# ML estimates for real and hypothetical materials (not simulated directly)

amorphous In71Si16Ga8W5 oxide by ML-r2SCAN+rVV10 (remark: a learned potential made the glass) → gravimetric density 6.11 g cm⁻³
MgO(100) (Fm-3m)/As2Te3(201) (C2/m) heterostructure by ML-r2SCAN+rVV10 with HSE06 band edges → VBO (MgO − As2Te3) -1.44 eV
Y2PdO4 in Pbca by ML-DFT (r2SCAN) (remark: without LO-TO splitting) → ω_max(Γ) 619 cm⁻¹
Sr5BeSbAs2P in P-1 by ML-DFT (r2SCAN) → r2SCAN electronic dielectric constant 7.53